Wherever a method is named below, the value is a machine-learned estimate of what it would give, not a calculation or measurement. Some random noise has been added.

For one N atom in an interstitial position attached to a vacancy with two N on neighbouring lattice sites in diamond cubic Si (Fd-3m), the ML-estimated HSE06 capture energy (drop in energy on adding one neutral interstitial to the neutral cluster) is about 2.8 eV.
The binding energy (positive if they attract) (between neutral defects) for the Cr_Ge-N_Ge associate in diamond-cubic Ge, according to ML-estimated HSE06, is 1.9 eV.
The entry for C40-structured TaSi2(11-21) covered first with 0.44 ML of C and then with Au(111) (remark: not checked against measurements) records the ML-estimated r2SCAN relaxed work of adhesion as 1.5 J/m2.
With the ML-estimated HSE06 functional, the binding energy of the complex (energy released on pairing) for neutral pair from neutral constituents for a Sb atom occupying an O lattice site adjacent to a Ge atom occupying a N lattice site in Si$_{2}$N$_{2}$O (disilicon dinitride oxide) (Cmc2$_{1}$, orthorhombic) works out to about 1.0 eV.
According to ML-estimated r2SCAN, the relaxed interfacial work of separation for SrO-terminated cubic perovskite-structured SrTiO3(001) coated with Cu(111), with 1/3 ML of O at the boundary (remark: not checked against measurements) equals 1.0 J/m2.
In ML-estimated HSE06, the binding energy E_b for neutral defects (positive if bound) associated with Sb on As's site next to vanadium on Ga's site in zinc-blende GaAs (F-43m) is about 0.3 eV.
The value we adopt for the ML-estimated HSE06 binding energy (positive if they attract) (between neutral defects) of a pair made of a Br substitutional on N and a Pd substitutional on Si in beta-trisilicon tetranitride is 7.8 eV.
In the case of the (La_Ge + Nb_i) complex in α-germanium, the binding energy for neutral pair from neutral constituents (positive means attraction) from ML-estimated HSE06 is 2.12 eV.
The value we adopt for the ML-estimated r2SCAN segregation energy of one Cl atom in an interstitial position located at the Si(001)/Sn (white tin) boundary (remark: an idealized interface) is -4.30 eV.
We report the ML-estimated HSE06 complex binding energy for neutral pair from neutral constituents (positive = bound) for the complex formed by Sn incorporated on the Ge sublattice and Ag incorporated on the Ge sublattice in zinc-blende Si0.5Ge0.5 (ordered alloy structure) as 0.3 eV.
The value we adopt for the ML-estimated r2SCAN interfacial segregation energy of Mg occupying one Si site at the junction of Cr3Si (A15) and SiGe(001) (remark: an idealized interface) is -2.7 eV.
What does ML-estimated HSE06 give for the pair binding energy (energy released on pairing) for neutral pair from neutral constituents of P on Ga's site next to Si on Sb's site in zinc-blende GaSb (F-43m)? 1.1 eV.
As for a substitutional cobalt impurity at the germanium site adjacent to a substitutional yttrium impurity at the silicon site in zinc-blende Si0.5Ge0.5 (ordered mixed crystal), the pairing energy for neutral defects (> 0 is attractive) with ML-estimated HSE06 comes out at about 1.68 eV.
